Estimated by a model fitted to DFT

1. Pm-3m LaMg(100) on Pm-3m Sr3SnO(100): estimated r2SCAN+rVV10 work of interfacial separation 1.34 J/m²
2. LaGaO3(100) (orthorhombic perovskite structure)/Ni(111) interface: estimated r2SCAN+rVV10 (remark: this method failed a lab check: a work of adhesion's change between two substrates) work of separation (WoS) 1.68 J/m²
3. monoclinic ScTaO4(010)/trigonal GeO2(01-11) junction: estimated r2SCAN+rVV10 work of interfacial separation 1.19 J/m²
4. Pm-3n Nb3Pt(110) on P63/m Ti3Se4(10-10): estimated r2SCAN+rVV10 work of interfacial separation 2.53 J/m²
5. α-CdP2(110)/hexagonal ZnO(10-10) junction: estimated r2SCAN+rVV10 work of interfacial separation 0.99 J/m²
6. B-terminated NbB2(0001) (aluminium diboride structure)/NiAl(110) interface: estimated r2SCAN+rVV10 (remark: this method has passed no lab check, and failed one on pairs that react) work of separation (WoS) 3.33 J/m²
7. P-3m1 BaMg2As2(0001) on Pm-3m CsPbCl3(100): estimated r2SCAN+rVV10 work of interfacial separation 0.74 J/m²
8. fcc Pd(110)/tetragonal NiF2(100) junction: estimated r2SCAN+rVV10 (remark: this method failed a lab check: work of separation) work of interfacial separation 0.76 J/m²
9. tetragonal CoGa3(001)/cubic CsAu(100) junction: estimated r2SCAN+rVV10 (remark: this method failed a lab check: work of separation) work of interfacial separation 1.44 J/m²
10. face-centered cubic Ag(100)/cubic LaPt2(100) junction: estimated r2SCAN+rVV10 work of interfacial separation 2.46 J/m²
11. β′-NbRu(101)/cubic ScAl3(100) junction: estimated r2SCAN+rVV10 work of interfacial separation 3.84 J/m²
12. LaInO3(100) (orthorhombic perovskite structure)/Bi(0001) interface: estimated r2SCAN+rVV10 (remark: this method failed a lab check: a work of adhesion's change between two substrates) work of separation (WoS) 0.5 J/m²
13. P6/mmm ZrB2(10-11) on I4/m Hf5Te4(100): estimated r2SCAN+rVV10 work of interfacial separation 1.37 J/m²
14. hexagonal CrSb(0001)/rock-salt LiF(100) junction: estimated r2SCAN+rVV10 (remark: this method failed a lab check: work of separation) work of interfacial separation 0.65 J/m²
15. tetragonal MnPd(110)/tetragonal BaTiO3(210) junction: estimated r2SCAN+rVV10 (remark: this method failed a lab check: work of separation) work of interfacial separation 1.58 J/m²
16. AlB2-type ThNi2(10-10)/tetragonal YSi2(103) junction: estimated r2SCAN+rVV10 work of interfacial separation 3.48 J/m²
17. Al-terminated Ti2AlC(0001) (211 MAX structure)/Y(0001) interface: estimated r2SCAN+rVV10 (remark: this method has passed no lab check, and failed one on pairs that react) work of separation (WoS) 2.67 J/m²
18. cubic NiAl(110)/trigonal SiO2(01-11) junction: estimated r2SCAN+rVV10 (remark: this method failed a lab check: work of separation) work of interfacial separation 1.56 J/m²
19. bcc Na(100)/hcp Os(0001) junction: estimated r2SCAN+rVV10 work of interfacial separation 1.7 J/m²
20. monoclinic Ta2Te3(20-1)/L12 VIr3(100) junction: estimated r2SCAN+rVV10 work of interfacial separation 1.84 J/m²
21. orthorhombic Cr3C2(101)/hexagonal NbAu2(10-11) junction: estimated r2SCAN+rVV10 work of interfacial separation 3.91 J/m²
22. WSi-terminated W5Si3(110) (W5Si3 structure)/Ce(111) interface: estimated r2SCAN+rVV10 (remark: this method has passed no lab check, and failed one on pairs that react) work of separation (WoS) 3.5 J/m²
23. C(110) (diamond structure)/Cd(0001) interface: estimated r2SCAN+rVV10 (remark: this method failed its lab check) work of separation (WoS) 1.56 J/m²
24. tetragonal ZnSnP2(100)/cubic CeO2(110) junction: estimated r2SCAN+rVV10 work of interfacial separation 0.73 J/m²